Neural-network predictions for known or invented materials (not calculations)

crystal	space group	system	theory	work function Φ [eV]
rhombohedral NbBS	R3̄m, no. 166	(0001) slab	ML-r2SCAN+rVV10	5.7
cubic GaFeSnMo	F4̄3m, no. 216	(210) slab	ML-r2SCAN+rVV10	4.4
orthorhombic Ge₃Tl₅	Cmcm, no. 63	(310) slab	ML-r2SCAN+rVV10	3.9
orthorhombic dinickel boride	Fddd, no. 70	(133) slab	ML-r2SCAN	5.2